Machine-learning estimates, not calculations

Within surrogate DFT-HSE06, a calcium–manganese defect pair (Ca_Hf–Mnᵢ) in monoclinic hafnium(IV) oxide (space group P2₁/c) is found to have a binding energy (positive if they attract) (between neutral defects) of 5.23 eV.